ML estimates for known or invented materials (not first-principles results).

ML-r²SCAN run on hexagonal aluminum chromium nitride AlCr3N2 (space group P6_3/mmc) finished: interband imaginary permittivity ε″ at 2 eV = 18
ML-r2SCAN+U run on rhombohedral copper vanadium oxide Cu3VO6 (space group R-3), at a temperature of 300 K finished: median phonon MFP for thermal transport = 14 nm
ML-r²SCAN run on hexagonal Ni11Sc6Ge3B (space group P-62m) finished: intensity reflection coefficient at 650 nm = 56 %
ML-r2SCAN+rVV10 run on orthorhombic InSbS3(001) deposited on hexagonal MnTe(0001) finished: interface dipole barrier = -0.2 eV
ML-r2SCAN+rVV10 with HSE06 band edges run on cubic Ge(100) on a cubic CdSe(110) substrate finished: conduction band offset ΔEc (positive if lower in CdSe) = 0.8 eV
ML-r²SCAN run on rhombohedral Mg2NH (space group R-3m) finished: largest frequency gap in the phonon band structure = 85 1/cm
ML-r²SCAN run on orthorhombic Ru2SiN (space group Pmn2_1) finished: color coordinate L* = 77
ML-r²SCAN run on tetragonal Fe2RuPt4Cu intermetallic (space group P4mm) finished: elastic constant C13 = 183 GPa
ML-r2SCAN+rVV10 with HSE06 band edges run on Ba2ZnSb2 (space group Ibam), V on Zn's site, in the growth that favours it most (remark: further charges may be stable) finished: E_form at the VBM (q = +2) = 0.5 eV
ML-r²SCAN run on monoclinic AsSeS (space group C2), at a temperature of 300 K finished: frequency at 50% cumulative lattice thermal conductivity = 32 1/cm
ML-r²SCAN run on Pd3BiMg (space group C2/m) finished: intensity reflection coefficient at 633 nm = 61 %
ML-r2SCAN+rVV10 run on orthorhombic barium yttrium sulfide BaY2S4 (space group Pnma) finished: Pugh's ductility index (B/G) = 1.8